# Estimates from a network trained on simulations for known or invented materials

When AgSnCrF₆ [P3̄1c] is calculated with ML-r2SCAN+U, the vib. free energy (50 K) is 44 meV per atom.

We ran ML-r2SCAN on yttrium indate [P2₁/m] and found that its vib. free energy (50 K) is 60 meV per atom.

When Sr₂Al₁₄Zn₃Co₇O₃₃ [P222₁] is calculated with ML-r2SCAN, the vib. free energy (50 K) is 78 meV per atom.

When MgCu2As2 [I4/mmm] is calculated with ML-r2SCAN, the vib. free energy (50 K) is 25 meV per atom.

When Cs₃Er₂I₉ [P3̄m1] is calculated with ML-r2SCAN+rVV10, the vib. free energy (50 K) is 9 meV per atom.

When HfCa₃ [Pm3̄m] is calculated with ML-r2SCAN, the vib. free energy (50 K) is 20 meV per atom.

When NbV₇In₈Te₃₂ [Imma] is calculated with ML-r2SCAN, the vib. free energy (50 K) is 20 meV per atom.

When TiCO₃ [P4mm] is calculated with ML-r2SCAN, the vib. free energy (50 K) is 99 meV per atom.

We ran ML-r2SCAN on ZnAu₂O₄ [Fddd] and found that its vib. free energy (50 K) is 61 meV per atom.

When dipotassium tritelluride [Pnma] is calculated with ML-r2SCAN+rVV10, the vib. free energy (50 K) is 15 meV per atom.

When La(SO₄)(OH) [P2₁/c] is calculated with ML-r2SCAN, the vib. free energy (50 K) is 113 meV per atom.

When CsRbNa2Hf2O6 [P-1] is calculated with ML-r2SCAN, the vib. free energy (50 K) is 51 meV per atom.

When ordered LiNdSe₁.₅S₀.₅ [Pmna] is calculated with ML-r2SCAN+rVV10, the vib. free energy (50 K) is 32 meV per atom.

When MnCdCu₂Te₂SeS [P2₁/c] is calculated with ML-r2SCAN+rVV10, the vib. free energy (50 K) is 25 meV per atom.

We ran ML-r2SCAN on Ba₂GdSbO₆ [Fm3̄m] and found that its vib. free energy (50 K) is 53 meV per atom.

When yttrium oxide iodide [P4/nmm] is calculated with ML-r2SCAN+rVV10, the vib. free energy (50 K) is 42 meV per atom.

We ran ML-r2SCAN on Ti₁₀Ga₆N [P3̄1m] and found that its vib. free energy (50 K) is 40 meV per atom.

We ran ML-r2SCAN on KSbOSe [Cc] and found that its vib. free energy (50 K) is 33 meV per atom.

We ran ML-r2SCAN+U on Ba₂EuWO₆ [C2/m] and found that its vib. free energy (50 K) is 49 meV per atom.

When EuSc2Al3Se7 [I-42m] is calculated with ML-r2SCAN+rVV10, the vib. free energy (50 K) is 32 meV per atom.

When Mn₇CdCoC₂O₁₄ [R3̄] is calculated with ML-r2SCAN+U, the vib. free energy (50 K) is 76 meV per atom.

We ran ML-r2SCAN on BaNiInF7 [C2/c] and found that its vib. free energy (50 K) is 46 meV per atom.

When K₅ScO₄ [Pmmn] is calculated with ML-r2SCAN, the vib. free energy (50 K) is 41 meV per atom.

When AgSbTeS [Pnma] is calculated with ML-r2SCAN, the vib. free energy (50 K) is 20 meV per atom.

When LiLuAl4C4 [P-3m1] is calculated with ML-r2SCAN, the vib. free energy (50 K) is 81 meV per atom.

We ran ML-r2SCAN on Cs₄KRbCdSn₃Au₂ [R3m] and found that its vib. free energy (50 K) is 9 meV per atom.

We ran ML-r2SCAN on erbium oxysulphide [P3̄m1] and found that its vib. free energy (50 K) is 51 meV per atom.

When ordered K₁.₂Rb₃Na₀.₈NpO₆ [P4̄] is calculated with ML-r2SCAN, the vib. free energy (50 K) is 42 meV per atom.

When zinc metaarsenite [P4₂/mbc] is calculated with ML-r2SCAN, the vib. free energy (50 K) is 62 meV per atom.

When MnZn₄Cu₇Si₄O₁₆ [P1] is calculated with ML-r2SCAN, the vib. free energy (50 K) is 70 meV per atom.

When Al₂TlAgS₄ [P1̄] is calculated with ML-r2SCAN+rVV10, the vib. free energy (50 K) is 39 meV per atom.

We ran ML-r2SCAN on LaCoIn₅ [P4/mmm] and found that its vib. free energy (50 K) is 19 meV per atom.